Surrogate-model predictions

Pm-3m NiAl(110) on Fddd Ag2SeO4(001); ML-estimated r2SCAN+rVV10 (remark: this method failed a lab check: work of separation); interfacial work of separation 2.2 J/m^2
I-42d CuGaSe2(110) on Cmcm InI(111); ML-estimated r2SCAN+rVV10; interfacial work of separation 0.4 J/m^2
Ba$_2$NF (0001) (R$\bar{3}$m) with a Zr$_3$AlN (021) (Cmcm) overlayer; ML-estimated r2SCAN+rVV10 (remark: this method failed a lab check: work of separation); interfacial work of separation 1.4 J/m^2
BiInO$_3$ (110) (Pna2$_1$) with a ZrS (001) (P4/nmm) overlayer; ML-estimated r2SCAN+rVV10 (remark: this method failed a lab check: work of separation); interfacial work of separation 0.9 J/m^2
P63/mmc Ru(10-10) on I4/mmm NbGa3(101); ML-estimated r2SCAN+rVV10; interfacial work of separation 4.3 J/m^2
VP (10$\bar{1}$0) (P6$_3$/mmc) with a ZrB$_2$ (10$\bar{1}$1) (P6/mmm) overlayer; ML-estimated r2SCAN+rVV10; interfacial work of separation 2.8 J/m^2
SrF$_2$ (110) (Fm$\bar{3}$m) with a NbSi$_2$ (10$\bar{1}$0) (P6$_2$22) overlayer; ML-estimated r2SCAN+rVV10 (remark: this method failed a lab check: work of separation); interfacial work of separation 0.9 J/m^2
Co$_2$Si (101) (Pnma) with a TiH$_2$ (101) (I4/mmm) overlayer; ML-estimated r2SCAN+rVV10; interfacial work of separation 3.5 J/m^2
AlGaAs$_2$ (112) (P$\bar{4}$m2) [zincblende (110)] with a SrF$_2$ (110) (Fm$\bar{3}$m) overlayer; ML-estimated r2SCAN+rVV10; interfacial work of separation 0.9 J/m^2
P63/mmc Pt2Si3(0001) on P4/nmm ThOS(001); ML-estimated r2SCAN+rVV10 (remark: this method failed a lab check: work of separation); interfacial work of separation 1.1 J/m^2
LiTa$_3$O$_8$ (110) (C2/c) with a Ni$_3$Sn$_4$ (100) (C2/m) overlayer; ML-estimated r2SCAN+rVV10 (remark: this method failed a lab check: work of separation); interfacial work of separation 0.8 J/m^2
V$_5$Si$_3$ (101) (I4/mcm) with a TmTl (111) (Pm$\bar{3}$m) overlayer; ML-estimated r2SCAN+rVV10; interfacial work of separation 2.8 J/m^2
CoGe$_2$ (201) (Cmce) with a TiRu (111) (Pm$\bar{3}$m) overlayer; ML-estimated r2SCAN+rVV10; interfacial work of separation 3.9 J/m^2
Al$_2$O$_3$ (0001) (R$\bar{3}$c) with a Zr$_3$O (0001) (R$\bar{3}$c) overlayer; ML-estimated r2SCAN+rVV10 (remark: this method failed a lab check: work of separation); interfacial work of separation 2 J/m^2
LaNi$_2$ (111) (Fd$\bar{3}$m) with a SrPd$_5$ (11$\bar{2}$1) (P6/mmm) overlayer; ML-estimated r2SCAN+rVV10; interfacial work of separation 3.3 J/m^2
SmSF (001) (P4/nmm) with a FeNi (001) (P4/mmm) overlayer; ML-estimated r2SCAN+rVV10 (remark: this method failed a lab check: work of separation); interfacial work of separation 2 J/m^2